Estimates, from a fitted model

compound | ML-estimated band gap [eV]
HgSnI, 1.5
Ge0.995Tb0.005Se2, 2.3
Fe₀.₆Mn₀.₄I₂O₆, 2.2
BaZn₄Si₂Sb₂As₄, 0.80
Tl3SbTe4 [P1], 0.42
Na₃BiCl₆, 3.4
Rb₂Al₃Bi₃TeSe₁₁, 1.4
Ba₈Fe₂IrO₁₄, 0.9
LaLuS₃, 2.3
Co₀.₆Fe₂.₄O₄ [Fd3̄m, cubic], 1.7
Al₀.₇₅Y₀.₂₅P, 1.8
CsLu1.75Yb5.25Se11, 1.3
Cr₃Cs₃NdS₁₂, 1.5
Rb₆V₂GeS₁₀, 1.8
GeBi1.99Dy0.01O5, 3.3
ZnGdNaTe3, 1.7
Cd₃AsBr₃, 2.1
CoC₂(SeN)₂, 2.9
Y2S2.96Se0.04, 2.9
Rb2VCuTe4, 0.9
CaZr₄Cu₃O₁₂, 2.1
Fe₀.₃Mn₀.₇S [Fm3̄m, cubic], 1.6
ONaS2, 2.6
NbCd₃P₃H₂O₁₄, 4.1
Ho₀.₈Y₀.₂Ni₀.₉₂Sb, 0.16
Ba₄MnSe₅, 2.6
Ge₀.₅₄Pb₀.₄₆Se, 0.80
BaAg₂SiSe₄, 1.8
Ca₀.₀₆ZnSr₀.₉₄As₂O₇, 4.5
K₂TeS₂O₆, 3.6
Sr₆Fe₀.₉₅Rh₀.₀₅N₅, 0.58
Zn0.95Al0.05O [P63mc], 3.4